Task: estimate the ML-HSE06 with spin–orbit coupling result for the AlP0.375Sb0.625/In0.3125Al0.625Ga0.0625As0.375Sb0.625 interface, strained to InP (001) (remark: this method failed a lab check).
Answer: conduction band step from AlP0.375Sb0.625 to In0.3125Al0.625Ga0.0625As0.375Sb0.625 0.24 eV

Task: estimate the ML-HSE06 with spin–orbit coupling result for the In0.3125Ga0.6875Sb/In0.25Ga0.75As0.3125Sb0.6875 interface, strained to InP (001) (remark: this method failed a lab check).
Answer: conduction band step from In0.3125Ga0.6875Sb to In0.25Ga0.75As0.3125Sb0.6875 -0.21 eV

Q: What does ML-HSE06 with spin–orbit coupling give for the AlAs0.5Sb0.5/In0.25Ga0.75As interface, strained to GaAs (001) (remark: this method failed a lab check)?
A: The conduction band step from AlAs0.5Sb0.5 to In0.25Ga0.75As is -0.28 eV.

Task: estimate the ML-HSE06 with spin–orbit coupling result for the In0.25Al0.125Ga0.625N/Al0.5625Ga0.4375N interface, strained to GaN (0001) (remark: this method failed a lab check).
Answer: conduction band step from In0.25Al0.125Ga0.625N to Al0.5625Ga0.4375N 1.19 eV

Q: What does ML-HSE06 with spin–orbit coupling give for GaAs0.0625P0.8125Sb0.125/ZnSe on GaP(110) (remark: this method failed a lab check)?
A: The conduction band step from GaAs0.0625P0.8125Sb0.125 to ZnSe is 0.01 eV.

Task: estimate the ML-HSE06 with spin–orbit coupling result for the In0.6875Ga0.3125As/indium arsenide interface, strained to AlP (001) (remark: this method failed a lab check).
Answer: conduction band step from In0.6875Ga0.3125As to InAs -0.21 eV

Task: estimate the ML-HSE06 with spin–orbit coupling result for the In0.125Ga0.875P/gallium arsenide interface, strained to InP (110) (remark: this method failed a lab check).
Answer: conduction band step from In0.125Ga0.875P to GaAs -0.22 eV

Task: estimate the ML-HSE06 with spin–orbit coupling result for the In0.3125Al0.6875As/Al0.25Ga0.75Sb interface, strained to GaSb (110) (remark: this method failed a lab check).
Answer: conduction band step from In0.3125Al0.6875As to Al0.25Ga0.75Sb 0.58 eV

Task: estimate the ML-HSE06 with spin–orbit coupling result for the zinc sulfide/In0.0625Al0.9375As interface, strained to In0.25Ga0.75P (001) (remark: this method failed a lab check).
Answer: conduction band step from ZnS to In0.0625Al0.9375As -0.11 eV

Q: What does ML-HSE06 with spin–orbit coupling give for the In0.1875Ga0.8125As0.5625P0.4375/indium phosphide interface, strained to GaP (001) (remark: this method failed a lab check)?
A: The conduction band step from In0.1875Ga0.8125As0.5625P0.4375 to InP is -0.41 eV.

Q: What does ML-HSE06 with spin–orbit coupling give for the GaAs0.5Sb0.5/InAs0.9375P0.0625 interface, strained to GaSb (001) (remark: this method failed a lab check)?
A: The conduction band step from GaAs0.5Sb0.5 to InAs0.9375P0.0625 is -0.41 eV.

Task: estimate the ML-HSE06 with spin–orbit coupling result for Si0.875Sn0.125/Si0.875Ge0.09375Sn0.03125 on Ge(001) (remark: this method failed a lab check).
Answer: conduction band step from Si0.875Sn0.125 to Si0.875Ge0.09375Sn0.03125 -0.14 eV

Task: estimate the ML-HSE06 with spin–orbit coupling result for the Al0.875Ga0.125Sb/Al0.25Ga0.75Sb interface, strained to Al0.0625Ga0.9375Sb (001) (remark: this method failed a lab check).
Answer: conduction band step from Al0.875Ga0.125Sb to Al0.25Ga0.75Sb -0.25 eV

Q: What does ML-HSE06 with spin–orbit coupling give for the In0.375Al0.625P0.9375Sb0.0625/In0.5Ga0.5As interface, strained to InP (001) (remark: this method failed a lab check)?
A: The conduction band step from In0.375Al0.625P0.9375Sb0.0625 to In0.5Ga0.5As is -0.55 eV.

Task: estimate the ML-HSE06 with spin–orbit coupling result for the In0.3125Ga0.6875Sb/aluminum arsenide interface, strained to GaSb (001) (remark: this method failed a lab check).
Answer: conduction band step from In0.3125Ga0.6875Sb to AlAs -0.06 eV

Q: What does ML-HSE06 with spin–orbit coupling give for InAs/In0.6875Ga0.3125P on InP(001) (remark: this method failed a lab check)?
A: The conduction band step from InAs to In0.6875Ga0.3125P is 0.55 eV.

Q: What does ML-HSE06 with spin–orbit coupling give for the In0.625Ga0.375As0.0625P0.9375/ZnS0.1875Se0.8125 interface, strained to GaAs (001) (remark: this method failed a lab check)?
A: The conduction band step from In0.625Ga0.375As0.0625P0.9375 to ZnS0.1875Se0.8125 is 0.17 eV.

Task: estimate the ML-HSE06 with spin–orbit coupling result for the GaAs0.5Sb0.5/gallium phosphide interface, strained to Al0.0625Ga0.9375Sb (001) (remark: this method failed a lab check).
Answer: conduction band step from GaAs0.5Sb0.5 to GaP -0.13 eV

Task: estimate the ML-HSE06 with spin–orbit coupling result for In0.9375Ga0.0625As/In0.5625Al0.4375As0.875Sb0.125 on GaSb(001) (remark: this method failed a lab check).
Answer: conduction band step from In0.9375Ga0.0625As to In0.5625Al0.4375As0.875Sb0.125 0.54 eV

Task: estimate the ML-HSE06 with spin–orbit coupling result for Al0.1875Ga0.8125As0.75P0.25/In0.0625Ga0.9375As0.8125P0.1875 on GaSb(001) (remark: this method failed a lab check).
Answer: conduction band step from Al0.1875Ga0.8125As0.75P0.25 to In0.0625Ga0.9375As0.8125P0.1875 -0.17 eV

Task: estimate the ML-HSE06 with spin–orbit coupling result for the zinc telluride/GaAs0.3125P0.6875 interface, strained to GaAs (001) (remark: this method failed a lab check).
Answer: conduction band step from ZnTe to GaAs0.3125P0.6875 -0.42 eV

Q: What does ML-HSE06 with spin–orbit coupling give for InAs0.375P0.625/In0.375Al0.625As on InAs(001) (remark: this method failed a lab check)?
A: The conduction band step from InAs0.375P0.625 to In0.375Al0.625As is 0.50 eV.

Task: estimate the ML-HSE06 with spin–orbit coupling result for the In0.5625Al0.4375As0.625P0.375/Al0.125Ga0.875As0.625Sb0.375 interface, strained to In0.6875Al0.3125As (001) (remark: this method failed a lab check).
Answer: conduction band step from In0.5625Al0.4375As0.625P0.375 to Al0.125Ga0.875As0.625Sb0.375 -0.15 eV

Task: estimate the ML-HSE06 with spin–orbit coupling result for the aluminum phosphide/Al0.3125Ga0.6875As0.3125P0.6875 interface, strained to AlAs (001) (remark: this method failed a lab check).
Answer: conduction band step from AlP to Al0.3125Ga0.6875As0.3125P0.6875 0.41 eV